Learned estimates of DFT results (not simulated directly)

ML-r²SCAN gives dilute-limit Mo incorporation in fcc copper a solution energy relative to the elemental solute of 2.04 eV. ML-r2SCAN+rVV10 with HSE06 band edges predicts that Co(0001) on top of ZnO(10−10) (wurtzite type) has a barrier height Φ_Bn of 0.14 eV. ML-r²SCAN gives a-Mg0.58Si0.42O1.42 (remark: a learned potential made the glass) a per-atom formation energy of -2.93 eV per atom. ML-r²SCAN predicts that AgNi3Ti8 (P4/mmm) has a shear modulus of elasticity of 61 GPa. ML-r²SCAN gives Ba9Ac9La2YO27 (C2) a CBM effective mass of 0.55 m₀. ML-r2SCAN, quasi-harmonic to first order gives Ni4Cu10Co5Y12 (Cmcm) an average linear CTE at 300 K (r2SCAN) of 12.9 10⁻⁶/K. ML-r2SCAN+rVV10 gives a tetragonal ZrO2(100)/PbO(100) junction (remark: this method failed a lab check) a W_sep of 0.56 J/m². an ML model of the study of adsorption in HSE06 (starting from r2SCAN's structures) gives the (010) surface of BaAlGe2 (Cmcm) a HSE06 adsorption energy of F of -1.94 eV. ML-r²SCAN gives Cu2Ru2Tb (001) (I4/mmm) a WF of 3.04 eV. ML-r2SCAN+rVV10 predicts that the monolayer PtSe2/Nb2CS2 interface has a rigid work of separation of 0.31 J/m². ML-r2SCAN+rVV10 predicts that Sn7Ca2Se10 (100) (P4/mmm) has a surface energy γ of 0.34 J/m². ML-r²SCAN gives Al2InIr3 (Fmm2) an estimated band gap E_g of 0.00 eV. ML-r²SCAN gives Bi3DyO6 (0001) (R-3) (remark: 4f levels left out) an ionization potential of 4.53 eV. ML-HSE06 + spin-orbit coupling predicts that the ZnSe/AlGaAs (Al fraction 0.4375) interface, strained to Al0.8125Ga0.1875As (001) (remark: this method failed a lab check) has a valence band lineup (ZnSe measured from Al0.4375Ga0.5625As) of -0.71 eV. ML-r²SCAN gives SnSr2S4 (001) (P2_1/m) an ionization potential of 4.67 eV. ML-r²SCAN gives the (101) surface of Fe3H (P-4m2) a surface energy γ of 1.95 J/m². ML-r2SCAN on a learned potential's paths predicts that Au migration by the interstitial mechanism in SrIrAu (Pnma) (path: the easiest) has a migration energy barrier of 0.50 eV. ML-HSE06 + spin-orbit coupling predicts that the GaAsP (P fraction 0.3125)/AlGaAs (Al fraction 0.9375) interface, strained to GaAs (001) (remark: this method failed a lab check) has a valence band lineup (GaAs0.6875P0.3125 measured from Al0.9375Ga0.0625As) of 0.46 eV. ML-r2SCAN+rVV10 predicts that the (100) surface of HgS (mercury sulfide) (F-43m) has an ionization potential of 5.68 eV. ML-r²SCAN gives the (010) surface of Cu2Ta2O7 (Fdd2) (from the bulk band edges) an ionization potential of 6.89 eV. ML-r2SCAN+rVV10, quasi-harmonic to first order predicts that Cu9BeY2Ge4Te13 (Pm) has an average linear CTE at 300 K (r2SCAN) of 12.9 10⁻⁶/K. ML-r²SCAN predicts that Sn7Ti6O26 (011) (P2/c) (from the bulk band edges) has an ionization potential of 7.85 eV. ML-r²SCAN gives the (001) surface of NiO (nickel oxide) (P4/nmm) an ionization potential of 4.80 eV. ML-r2SCAN+rVV10 gives Cu(111) on TiSi(110) (FeB structure) (remark: this method failed a lab check) a W_sep of 2.86 J/m².